Neural-network predictions for known or invented materials (not calculations)

When a Ga2La5Sb2(111) slab (No. 64) is calculated with ML-RPBE, the hydrogen adsorption energy calculated with the RPBE functional is -0.69 eV.
We ran ML-RPBE on a SnPdRhMg(110) slab (No. 216) and found that its oxygen adsorption energy calculated with the RPBE functional is 0.52 eV.
When the (211) surface of W3Cu2 (P4/mbm) is calculated with an ML model of the study of adsorption in HSE06 (starting from r²SCAN's structures), the adsorption energy E_ads of CO calculated with the HSE06 hybrid functional is -2.33 eV.
We ran an ML model of the study of adsorption in HSE06 (starting from r²SCAN's structures) on a GaInO3(10-10) slab (No. 194) and found that its ΔE_F* (HSE06) is 0.85 eV.
When a Rh2Ca2Sb(001) slab (No. 15) is calculated with an ML model of the study of adsorption in HSE06+D4 (starting from r²SCAN's structures), the CH3 adsorption energy (HSE06+D4) is 0.14 eV.
We ran ML-r²SCAN on a Rh15Fe4Hf(115) slab (No. 123) and found that its adsorption energy E_ads of H at the r2SCAN level is -0.79 eV.
When a HNiVO4(001) slab (No. 74) is calculated with ML-r²SCAN, the adsorption energy E_ads of O at the r2SCAN level is 3.27 eV.
We ran an ML model of the study of adsorption in HSE06 (starting from r²SCAN+rVV10's structures) on an Au2Ni(0001) slab (No. 164) and found that its ΔE_S* (HSE06) is 0.28 eV.
We ran ML-RPBE on a Sn3CuY(131) slab (No. 65) and found that its nitrogen adsorption energy calculated with the RPBE functional is 0.12 eV.
We ran an ML model of the study of adsorption in HSE06 (starting from r²SCAN's structures) on the (100) surface of Ti3NbC4 (Pm-3m) and found that its ΔE_H* (HSE06) is -0.34 eV.
We ran ML-RPBE on a Mo4Ni3Zn11Ti6(100) slab (No. 6) and found that its hydrogen adsorption energy calculated with the RPBE functional is -0.63 eV.
We ran ML-RPBE on a PdCu2YCa(001) slab (No. 51) and found that its ΔE_ads(CO) at the RPBE level is -0.91 eV.
We ran an ML model of the study of adsorption in HSE06 (starting from r²SCAN's structures) on an AlHf4P(111) slab (No. 97) and found that its ΔE_H* (HSE06) is -1.34 eV.
When a (0001)-oriented surface of Zr2CS (zirconium sulfocarbide) (No. 194) is calculated with ML-r²SCAN, the adsorption energy E_ads of O at the r2SCAN level is -2.59 eV.
We ran ML-RPBE on a Si3Te5S(10-1) slab (No. 14) and found that its hydrogen adsorption energy calculated with the RPBE functional is 0.65 eV.
When an AuCuAg4P(103) slab (No. 123) is calculated with ML-RPBE, the sulfur adsorption energy calculated with the RPBE functional is -0.71 eV.
We ran ML-BEEF-vdW, on RPBE's structures on an Ag3Fe2Ta(110) slab (No. 65) and found that its adsorption energy ΔE_S calculated with the BEEF-vdW functional is -2.14 eV.
We ran ML-RPBE on an Ir5Ga3(100) slab (No. 38) and found that its sulfur adsorption energy calculated with the RPBE functional is -1.26 eV.
We ran ML-RPBE on the (100) surface of Ti3MoC4 (Pm-3m) and found that its ΔE_ads(CO) at the RPBE level is -0.72 eV.
When an Au2SrBa3(11-2) slab (No. 12) is calculated with ML-RPBE, the ΔE_ads(OOH) at the RPBE level is 1.54 eV.
When the (110) surface of Ag2HgGeSe4 (I-4) is calculated with an ML model of the study of adsorption in HSE06+D4 (starting from r²SCAN+rVV10's structures), the energy of adsorption of oxygen from D4-corrected HSE06 is 2.02 eV.
When a SnGa3V12(010) slab (No. 47) is calculated with ML-RPBE, the oxygen adsorption energy calculated with the RPBE functional is -2.60 eV.
We ran ML-RPBE on an Au7Sr2Sb(110) slab (No. 115) and found that its carbon adsorption energy calculated with the RPBE functional is 4.05 eV.
We ran ML-RPBE on an AgPd2Ca4(11-2) slab (No. 8) and found that its ΔE_ads(CO) at the RPBE level is -0.77 eV.
When the (110) surface of Ag2CdSnSe4 (I-4) is calculated with ML-RPBE, the hydrogen adsorption energy calculated with the RPBE functional is 0.41 eV.
When a Hf4N3(001) slab (No. 15) is calculated with ML-r²SCAN, the adsorption energy E_ads of S at the r2SCAN level is -3.88 eV.
We ran an ML model of the study of adsorption in HSE06+D4 (starting from r²SCAN's structures) on a ZnCdAs4(10-1) slab (No. 14) and found that its energy of adsorption of sulfur from D4-corrected HSE06 is -0.07 eV.
We ran ML-BEEF-vdW, on RPBE's structures on a Pd5Li2Ge(201) slab (No. 55) and found that its adsorption energy ΔE_S calculated with the BEEF-vdW functional is -1.56 eV.
We ran ML-RPBE on a Zr3CrIn3S8(12-35) slab (No. 166) and found that its hydrogen adsorption energy calculated with the RPBE functional is 0.32 eV.
We ran ML-RPBE on an InNbNi2(110) slab (No. 225) and found that its oxygen adsorption energy calculated with the RPBE functional is -1.47 eV.
When the (10-15) surface of LaW9O28 (P6mm) is calculated with an ML model of the study of adsorption in HSE06+D4 (starting from r²SCAN's structures), the energy of adsorption of chlorine from D4-corrected HSE06 is -1.09 eV.
We ran an ML model of the study of adsorption in HSE06+D4 (starting from r²SCAN's structures) on the (131) surface of TiGe2 (Cmcm) and found that its energy of adsorption of hydrogen from D4-corrected HSE06 is -0.13 eV.